README: all listed values are machine-learned estimates of what the stated method would give and should not be cited as calculations or measurements. Some random noise has been added.

Using estimated HSE, we find that the total binding energy (energy released on assembling the neutral cluster from isolated neutral defects) for the Te3SV cluster in diamond cubic Si is 11.31 eV.
Going by estimated HSE, the Eb (neutral pair from neutral constituents, isolated defects minus complex) for Br on Si's site next to Sb on Si's site in diamond cubic Si (Fd-3m) should be about 0.92 eV.
The estimated HSE result for the sequential binding energy (energy with which the preformed neutral cluster holds one further neutral interstitial) of C at an interstitial site bound to a monovacancy with four P substituted in its first shell in diamond-cubic germanium is 1.6 eV.
Our estimated HSE estimate of the pair binding energy (neutral defects, positive means attraction) for the F_Ge–O_Si center in zinc-blende Si0.5Ge0.5 (ordered arrangement of the alloy atoms) is about 2.35 eV.
The estimated HSE stepwise interstitial binding energy for one Ag atom in an interstitial position trapped by a monovacancy with one Ga substituted in its first shell in germanium (Ge) (remark: all defects neutral) is about 3.5 eV.
Estimated HSE puts the binding energy (positive if they attract) (between neutral defects) for Pt on Ge's site next to interstitial Hf in diamond-cubic Ge (Fd-3m) at 2.1 eV.
Estimated HSE predicts the binding energy Eb for neutral pair from neutral constituents (isolated defects minus complex) for a pair made of Cr at the Si position and Ca at the Si position (CrSi–CaSi) in zinc-blende SiGe (compositionally ordered alloy) to be 0.88 eV.
The estimated HSE result for the association energy (energy cost of separating the pair) for neutral pair from neutral constituents of a complex of a Sb dopant on a Si site and a vanadium dopant on a Si site in zinc-blende Si₀.₅Ge₀.₅ (alloy with ordered site occupancy) is 0.66 eV.
We report the estimated HSE interstitial-to-cluster binding energy for the In4V cluster in diamond cubic Si (Fd-3m) after capturing one Zn atom in an interstitial position (remark: all defects neutral) as 1.42 eV.
If estimated HSE is used for the S_i–Zn_i complex in zinc-blende Si0.5Ge0.5 (modeled as an ordered alloy), the resulting binding energy (positive if they attract) (between neutral defects) is 1.0 eV.
If you need the binding energy (positive if they attract) (between neutral defects) for Nb on Si's site next to interstitial B in diamond cubic Si (Fd-3m), estimated HSE gives 1.9 eV.
